A fitted model's guesses for possibly hypothetical materials (not simulated directly):

Calculations on monolayer BiOBr on CoSi2(110) with ML-r2SCAN+rVV10 yield an unrelaxed W_sep of 0.29 J m⁻².
With ML-r2SCAN+rVV10 with HSE06 band edges, we obtain for a Tl(0001)/B-type pentoxide-type Nb2O5(110) stack an electron injection barrier of 0.93 eV.
With ML-r2SCAN with HSE06 band edges, we obtain for Tl on Sr's site in Sr2TlNbO6 (P21/c) (remark: further charges may be stable) a charge-state transition level (+1/0) referenced to the VBM of 2.41 eV.
Calculations on hexagonal CdS(11-20) deposited on FeSe2(010) with ML-r2SCAN+rVV10 with HSE06 band edges yield a valence band discontinuity ΔEv (positive if higher in the film) of -1.18 eV.
With ML-DFT-r2SCAN, we obtain for La8Y5Al18Ga6 (Amm2, #38) a rigidity modulus of 48.7 GPa.
Calculations on melt-quenched amorphous (Y2O3)0.667(GeO2)0.333 with ML-r2SCAN with HSE06's shift (remark: a learned potential made the glass; this method failed a lab check) yield a predicted optical band gap (Tauc) of 5.07 eV.
Calculations on SiO2/HfO2 (amorphous, oxide dipole layer with Sn/Ta = 75/25) with ML-DFT-r2SCAN (remark: a learned potential made the glass; this method failed a lab check; the HfO2 is largely crystalline) yield a ΔVt of -0.092 V.
With ML-DFT-r2SCAN, we obtain for a-Zr62Nb35Co3 (at.%) (remark: a learned potential made the glass) an energy of formation ΔEf of 0.15 eV/atom.
Calculations on ScTaO2 (Cmmm) with ML-DFT-r2SCAN yield a bulk elastic modulus of 206 GPa.
With ML-DFT-r2SCAN, we obtain for the (105) NiPt6Ge surface (I4/mmm, #139) a WF of 5.26 eV.
With ML-r2SCAN with HSE06 band edges, we obtain for a Cu/β-Ga2O3(-201) Schottky contact (remark: this method failed a lab check) an electron injection barrier of 0.96 eV.
Calculations on CaZr(SO4)3 (R3c, #161) with ML-DFT-r2SCAN yield a predicted Eg of 4.84 eV.
With ML-DFT-r2SCAN, we obtain for the (0001) Ce2Al2Co11Cu6 surface (P-6, #174) a WF of 4.04 eV.
With ML-DFT-r2SCAN, we obtain for SrPd2Ag2 (I4/mmm, #139) a bulk resistivity at room temperature of 7.4 μΩ cm.
With ML-r2SCAN+rVV10, we obtain for melt-quenched amorphous (ZnO)0.756(Al2O3)0.163(SiO2)0.081 (remark: a learned potential made the glass) an energy of formation ΔEf of -2.21 eV/atom.
With ML-r2SCAN, from the Fermi surface, we obtain for DyScGa (Pnma, #62) a mean plasma energy ħω_p of 1.93 eV.
Calculations on monolayer ZrS3 on a Nb2CS2 electrode with ML-r2SCAN+rVV10 yield an unrelaxed W_sep of 0.29 J m⁻².
Calculations on amorphous Si69Al19Ti12 oxynitride with 34% N with ML-DFT-r2SCAN (remark: a learned potential made the glass) yield a per-atom formation energy of -2.25 eV/atom.
Calculations on a RhBi/AlN(0001) Schottky contact with ML-r2SCAN with HSE06 band edges (remark: this method failed a lab check) yield an electron injection barrier of 2.10 eV.
Calculations on Er3InN (Pm-3m) with ML-DFT-r2SCAN yield a bulk resistivity at room temperature of 23.0 μΩ cm.
With ML-DFT-r2SCAN, we obtain for VGe2 on InAs(110) an energy per unit interface area of 1.12 J m⁻².
With ML-DFT-r2SCAN, we obtain for LiCa4GaAs4 (P21) (remark: without LO-TO splitting) a highest phonon wavenumber at q = 0 (without LO–TO splitting) of 338 cm^-1.
Calculations on La2O3 (C2/m) with ML-PBE0 yield a low-frequency dielectric constant of 29.8.
Calculations on melt-quenched amorphous Si0.58Ti0.19B0.17Al0.06O1.257N0.419 with ML-r2SCAN with HSE06's shift (remark: a learned potential made the glass; this method failed a lab check) yield a predicted optical band gap (Tauc) of 3.81 eV.
Calculations on interstitial Cu in ScWN3 (R3c) with ML-DD-RSH-CAM (remark: further charges may be stable) yield a charge-state transition level (+1/0) referenced to the VBM of 2.41 eV.
With ML-DFT-r2SCAN, we obtain for the (20-1) AgCu4(PO4)3 surface (C2/c, #15) (from the bulk band edges) an ionization potential of 6.52 eV.
With ML-GW (G₀W₀@r2SCAN), we obtain for Tl3HSe2O8 (C2/m, #12) a predicted Eg of 5.64 eV.
Calculations on the CdMgTe (Cd fraction 0.875)/CdMgTe (Cd fraction 0.75) heterojunction, (110) orientation, at the in-plane lattice constant of CdTe with ML-HSE06 + SOC (remark: this method failed a lab check) yield a conduction band discontinuity ΔEc (positive if higher in the second layer) of 0.11 eV.
With ML-DFT-r2SCAN, we obtain for Sc3HfZn4 (P4/mmm, #123) a rigidity modulus of 51 GPa.
Calculations on CoNiH2O4 (Cm, #8) with ML-r2SCAN+U yield an effective mass of holes of 2.54 m_e.
Calculations on a neutral Ni vacancy in La3Ni (Pnma) (Ni-rich) with ML-DFT-r2SCAN yield a formation energy E_f of 0.98 eV.
Calculations on PbTe(100) deposited on ZnGa2O4(100) with ML-r2SCAN+rVV10 with HSE06 band edges yield a valence band discontinuity ΔEv (positive if higher in the film) of 3.54 eV.